ZrTaMn [Imma] by ML-r2SCAN -> magnetisation 0.069 T
Zr8Mo [I4/mmm] by ML-r2SCAN -> magnetisation 0.026 T